The numbers that follow are not calculations or measurements: all are machine-learned estimates of what the specified method would give. Some random noise has been added.

Turning to Cl on Si's site next to Y on Si's site in diamond cubic Si (Fd-3m), the estimated HSE06 hybrid DFT pair binding energy (neutral pair from neutral constituents, > 0 is attractive) amounts to 3.3 eV.
If you need the work of separation (relaxed, with the impurity staying on whichever surface gives the lower energy) for gold(001) deposited over sulfur at 0.57 monolayer coverage on iridium monosilicide (011) (remark: this method has passed no lab check, and failed one on pairs that react), estimated r2SCAN+rVV10 gives about 0.84 J m⁻².
For reference, the estimated r2SCAN meta-GGA interface segregation energy (referenced to the dopant inside the semiconductor, negative if the best interface site attracts it) for a substitutional carbon atom at the interface of Ti₅Ge₃ on germanium(100) (remark: an idealized interface) is about -2.5 eV.
Estimated HSE06 hybrid DFT predicts the binding energy (positive if they attract) (between neutral defects) for Mg on Ga's site next to interstitial W in wurtzite GaN (P63mc) to be 3.82 eV.
Note on zirconium-site cadmium adjacent to zirconium-site lanthanum (Cd(Zr)–La(Zr)) in ordered Hf0.5Zr0.5O2 (Pc, ordered alloy): pair binding energy (isolated defects minus complex) for neutral defects with estimated HSE06 hybrid DFT is 0.0 eV.
For a Be-on-Ge substitution adjacent to a F-on-Si substitution in zinc-blende SiGe (ordered alloy structure), we find the estimated HSE06 hybrid DFT E_bind (positive means attraction) for neutral pair from neutral constituents to be 1.8 eV.
Within the estimated HSE06 hybrid DFT approximation, the binding energy Eb (neutral defects, isolated defects minus complex) for barium at the boron position neighboring a boron vacancy in h-boron nitride (P63/mmc, No. 194) takes the value 3.37 eV.
Estimated HSE06 hybrid DFT | the vanadium interstitial neighboring substitutional Se on the C site in 3C-SiC | binding energy (positive if they attract) (between neutral defects) | -0.2 eV
Going by estimated HSE06 hybrid DFT, the binding energy for neutral pair from neutral constituents (energy released on pairing) for the (Se$_\text{O}$ + Au$_\text{i}$) complex in ordered Hf$_{0.5}$Zr$_{0.5}$O$_{2}$ (Pc, long-range-ordered alloy) should be 0.9 eV.
For a dopant-vacancy complex of composition In2V in Si-I with the boron interstitial attached (remark: all defects neutral), the estimated HSE06 hybrid DFT stepwise interstitial binding energy is about 5.1 eV.
As for the copper interstitial at the interface between rhenium and SiGe(100) (remark: an idealized interface), the dopant segregation energy (best interface site relative to the semiconductor interior, negative if the interface is preferred) with estimated r2SCAN meta-GGA comes out at -1.3 eV.
Within the estimated HSE06 hybrid DFT approximation, the binding energy (positive if they attract) (between neutral defects) for a nearest-neighbor Br_{N}–Cl_{N} pair in h-BN (P63/mmc) takes the value 3.61 eV.
According to estimated HSE06 hybrid DFT, the cluster binding energy (isolated neutral vacancy and dopants minus the neutral cluster) for a cluster of two In and one N substituted next to a vacancy in diamond-cubic Ge (Fd-3m) equals 3.5 eV.
According to estimated HSE06 hybrid DFT, the binding energy (positive if they attract) (between neutral defects) for the Na-Si pair (Na_i–Si_O) in α-stannous oxide (P4/nmm, #129) equals 1.0 eV.
The estimated r2SCAN meta-GGA segregation energy for the titanium aluminide/SiGe(110) heterointerface hosting gallium substituting for Si (remark: an idealized interface) is about -0.30 eV.
Next is interstitial tungsten at an interface site in the HfIr₃ (relaxed from COD 1522740)/silicon(111) stack (remark: an idealized interface), where estimated r2SCAN meta-GGA puts the interfacial segregation energy (energy at the preferred interface site, taking the semiconductor interior as zero) at -2.21 eV.
